| compound | method | remark | energy of formation ΔEf [eV per atom] |
|---|---|---|---|
| glassy Te75La15Si10 | ML-r2SCAN+rVV10 | a learned potential made the glass | -0.34 |
| glassy TiO2-La2O3-Sc2O3 (molar ratio 67.5:25.2:7.3) | ML-r2SCAN+rVV10 | a learned potential made the glass | -3.60 |